Estimated by a model fitted to DFT

According to ML-HSE06, a nearest-neighbor pair of Lu on the Ga site and As on the Ga site in zinc-blende GaSb in F-43m has a binding energy (Fermi level at the conduction band's bottom) of 0.19 eV. At the ML-HSE06 level, a Ca atom occupying a B site next to substitutional Ca on the B sublattice in bulk hexagonal BN shows a binding energy of the -2 complex of -0.31 eV. According to surrogate HSE06, one In atom in place of a host Hf atom with one Ni atom in an interstitial position as its nearest neighbour in monoclinic HfO2 has a binding energy when E_F lies at mid-gap of 0.56 eV. According to estimated HSE06, Mg occupying one Ga site and the Co interstitial on neighbouring sites in wurtzite GaN in P63mc has a binding energy (positive if they attract) (between neutral defects) of 3.84 eV. At the ML-HSE06 level, interstitial Co next to interstitial F in hexagonal La2O3 shows a pair binding energy at total charge 0 of 0.4 eV. According to estimated HSE06, the first-neighbour pair formed by Li at a site normally held by Al and a vacant Al site in θ-Al2O3 in C2/m has a binding energy (positive if they attract) (Fermi level at the conduction band's bottom) of -2.11 eV. At the ML-estimated HSE06 level, the F_i-O_i complex in α-quartz SiO2 shows a binding energy at E_F = mid-gap of 0.91 eV. According to ML-predicted HSE06, a substitutional lithium impurity at the silicon site paired with vanadium at an interstitial site in β-silicon nitride has a binding energy E_b for Fermi level in the middle of the gap (positive = bound) of 3.44 eV. According to ML-estimated HSE06, Be on Ce's site next to Zn on Ce's site in fluorite CeO2 has a binding energy, neutral complex from neutral partners of 1.27 eV. According to ML-predicted HSE06, the Al_Ge-Pd_Ge pair in germanium has a fixed-charge binding energy for Al_Ge(-1) + Pd_Ge(-1) → Al_Ge–Pd_Ge(-2) of 0.03 eV. According to surrogate HSE06, Si on Zn's site next to interstitial Cr in zincite (ZnO) has a pair binding energy at total charge +1 of 0.19 eV. According to ML-predicted HSE06, an extra H atom between lattice sites paired with interstitial Li at nearest-neighbour distance in Cu2O in Pn-3m has an energy lowering upon pairing, H_i(0) + Li_i(+1) → H_i–Li_i(+1) of 0.17 eV.